## Pt4Au intermetallic in I4/m, (100) slab
ML-DFT (r2SCAN) results
WF: 5.4 eV

## AgSbSO6 in P-31c
ML-DFT (r2SCAN) results
static relative permittivity: 9

## ordered BaSn3.5Ge3.5Te0.5Se9.5 in P2_1/c, neutral V_Se defect, Se-rich
ML-DFT (r2SCAN) results
defect formation energy: 1.8 eV

## SrCl2 (111) on top of MgTe (10-10), fit 2
ML-r²SCAN+rVV10 results
remark: this method failed a lab check
work of separation per unit area: 0.3 J/m²

## PrCd (110) contact on PrScO3 (101)
ML-r²SCAN+rVV10 with HSE06 band edges results
remark: this method failed a lab check; 4f levels left out
Schottky barrier to the conduction band: 1.6 eV

## Au4Y3Ca6Sr3O4 in I4mm
ML-DFT (r2SCAN) results
remark: without LO-TO splitting
top zone-centre optical mode: 398 cm-1

## Co20H28Ag2N4O10S2 in P-1
ML-r²SCAN+rVV10 results
bulk modulus K: 44 GPa

## hafnium in hexagonal close-packed cobalt at 400 K
ML-DFT (r2SCAN) results
free energy change per solute atom on segregation from the bulk to grain boundaries: -0.7 eV

## ordered AgIn0.5Ga0.5S2 in I-4, Mg_Ga defect
ML-hybrid DFT (HSE06) results
remark: further charges may be stable
acceptor level (0/−) above Ev: 0.1 eV

## lanthanum rhodium oxide (La2Rh3O8) in C2/m
ML-DFT (r2SCAN) results
remark: without LO-TO splitting
top zone-centre optical mode: 618 cm-1

## Fe3B5O12 in Cm, temperature: 300
ML-DFT (r2SCAN) results
mean κ_lat at room temperature with no phonon–isotope scattering (r2SCAN phonon BTE): 11 W/m-K

## lead zirconium zinc selenide (Pb3Zr3ZnSe2) in P4/mmm
ML-DFT (r2SCAN) results
shear elastic modulus: 32 GPa

## amorphous Si44La41Nb15 oxide
ML-DFT (r2SCAN) results
remark: a learned potential made the glass
static dielectric constant ε0: 14

## As (01-12) contact to ML GaTe
ML-r²SCAN+rVV10 results
unrelaxed work of adhesion: 0.3 J/m²

## (10-11)-oriented Be3MgGeN4 surface in P3m1
ML-DFT (r2SCAN) results
surface energy: 1.6 J/m²

## Pd (111) on top of CdO (100)
ML-r²SCAN+rVV10 results
remark: this method failed a lab check
work of separation per unit area: 1.6 J/m²

## Bi2GeSe4 in R-3m
ML-DFT (r2SCAN) results
electron effective mass: 0.19 mₑ

## ordered PbZr0.5Ti0.5O3 in P4mm, Pb_Zr defect, in the growth regime where the defect forms most readily
ML-r²SCAN with HSE06 band edges results
remark: further charges may be stable
midgap formation energy: 0.9 eV

## amorphous Ga31Ge4Se65
ML-r²SCAN+rVV10 results
remark: a learned potential made the glass
elastic modulus (E): 29 GPa

## cesium hafnium molybdenum oxide (Cs2HfMo3O12) in R-3m
ML-DFT (r2SCAN) results
formation energy from the elements: -2.5 eV atom⁻¹

## rubidium technetium sulfide (Rb4Tc6S13) in C2/c, (111) slab, from the bulk band edges
ML-hybrid DFT (HSE06) results
ionization potential: 4.3 eV

## strontium platinum phosphide (Sr3Pt2P4) in C2/m, neutral V_P defect, P-rich
ML-DFT (r2SCAN) results
defect formation energy: 1.8 eV

## Na2YCO3F3 in Pbca
ML-DFT (r2SCAN) results
mh: 22 mₑ

## magnesium manganese tungsten oxide (Mg2MnWO6) in P2_1/c, at 300 kelvin
ML-r²SCAN+U results
lattice thermal conductivity κl in the absence of isotopic disorder: 3 W/m-K

## IrONi2 in P4/mmm
ML-DFT (r2SCAN) results
shear elastic modulus: 81 GPa

## a-Al0.74Si0.26O1.63
ML-r²SCAN with HSE06's shift results
remark: a learned potential made the glass; this method failed a lab check
predicted optical band gap Eg from the Tauc plot: 5.9 eV

## PdCrO4 in C2/c
ML-DFT (r2SCAN) results
predicted E_gap: 1.1 eV

## ScPS4 (scandium thiophosphate) in Cmc2_1, Sc and S on each other's sites, charge: 0
ML-DFT (r2SCAN) results
ΔE for site exchange of a nearby atom pair: 4.9 eV

## HfSi2 (010) on top of ZnAl2Se4 (001), fit 2
ML-r²SCAN+rVV10 results
remark: this method failed a lab check
work of separation per unit area: 1.5 J/m²

## HfO2 with a Ta3Ba metal gate, with 7 interfacial O atoms per nm²
ML-DFT (r2SCAN) results
remark: a learned potential made the glass
unrelaxed W_sep: 2.5 J/m²

## erbium copper tin sulfide (Er3CuSnS7) in P6_3, Sb_Sn defect
ML-DD-RSH-CAM results
remark: further charges may be stable; 4f levels left out
donor level (+/0) above Ev: 1.7 eV

## Ga(NH3)(NH2)F2 in Aem2
ML-DD-RSH-CAM with spin-orbit coupling results
predicted E_gap: 8.9 eV